## NbTaO₅ (C2/c, #15), T = 300 K
ML-r²SCAN results
lattice thermal conductivity κ_pure of isotopically pure material: 4.2 W/mK

## SnGeS3 (P21/c)
ML-r2SCAN+rVV10 results
directionally averaged lattice thermal conductivity κl at 300 K for a monoisotopic composition (Peierls–Boltzmann equation, r2SCAN): 0.91 W/mK

## Ba4SnP4 (P42/nmc), at 300 K
ML-r2SCAN+rVV10 results
lattice thermal conductivity κ_pure of isotopically pure material: 1.72 W/mK

## lead disulfide (C2/m, #12), temperature: 300
ML-r²SCAN results
directionally averaged lattice thermal conductivity κl at 300 K for a monoisotopic composition (Peierls–Boltzmann equation, r2SCAN): 1.48 W/mK

## Ca3B2N4 (C2/m)
ML-r²SCAN results
directionally averaged lattice thermal conductivity κl at 300 K for a monoisotopic composition (Peierls–Boltzmann equation, r2SCAN): 6.4 W/mK

## NaTl₃Nb₄O₁₇P₂ (Ama2, #40)
ML-r²SCAN results
directionally averaged lattice thermal conductivity κl at 300 K for a monoisotopic composition (Peierls–Boltzmann equation, r2SCAN): 0.89 W/mK

## LaAuOS (P21), at 300 K
ML-r2SCAN+U results
lattice thermal conductivity κ_pure of isotopically pure material: 2.71 W/mK

## caesium aluminate (P4₁2₁2, #92), T = 300 K
ML-r²SCAN results
lattice thermal conductivity κ_pure of isotopically pure material: 2.50 W/mK